Estimates for ideal, clean interfaces

ML-r2SCAN+rVV10 predicts that I4/mmm VNi3(001) on Im-3m Cs(110) has a W_sep of 1.07 J m⁻². ML-r2SCAN+rVV10 predicts that an orthorhombic Pd3Te2(110)/orthorhombic SnS(100) junction (remark: this method failed a lab check: work of separation) has a W_sep of 0.66 J m⁻². ML-r2SCAN+rVV10 gives a trigonal Ge2As2Te5(0001)/orthorhombic Ag5SbS4(110) junction a W_sep of 0.3 J m⁻². ML-r2SCAN+rVV10 predicts that Pnma Cs2S(100) on P21/m HfS3(001) has a W_sep of 0.37 J m⁻².